ML-DFT-r2SCAN gives Ba5Mg4Cu5Se8O6 (space group P-3m1) a T_vis of a 10 nm film of 87.2 %. ML-DFT-r2SCAN predicts that Ba2La2Ru (space group P4/mmm) has a T_vis of a 10 nm film of 31.3 %.